These calculated values have been blurred a little, so none is exact

We ran approximate HSE06 on a complex of In replacing a Ga atom and substitutional N on the O sublattice in β-Ga2O3 and found that its (+1/0) level measured from the valence band maximum is 1.78 eV.
We ran approximate HSE06 on interstitial H in monoclinic HfO2 and found that its location of ε(+1/-1) above the valence band edge is 3.98 eV.
When Si on Hf's site in hafnon (HfSiO4) is calculated with approximate HSE06 (remark: the host may rearrange around Si_Hf(+2)), the position of the +2/+1 level above the VBM is 0.22 eV.
We ran approximate HSE06 on the first-neighbour pair formed by a single O vacancy and an empty O lattice site in Hf0.5Zr0.5O2 in hafnia's polar orthorhombic form, with Hf and Zr in alternate (001) planes and found that its (0/-2) level measured from the valence band maximum is 4.76 eV.
When the nearest-neighbour pair of C on the O sublattice and a single Mo atom replacing In in bixbyite In2O3 is calculated with approximate HSE06 (remark: a level of C_O–Mo_In may be missing), the energy of the +3/+1 transition above the valence band top is 2.11 eV.
We ran approximate HSE06 on N on O's site next to a vacancy of Y in bixbyite Y2O3 and found that its 0/-3 thermodynamic level (from VBM) is 3.43 eV.
We ran approximate HSE06 on the La_Zr-N_O complex in zircon, ZrSiO4 and found that its +1/0 ionization level above the VBM is 1.44 eV.
When Be at a site normally held by In next to O on the P sublattice in zinc-blende InP is calculated with approximate HSE06, the +2/0 level relative to the VBM is 0.27 eV.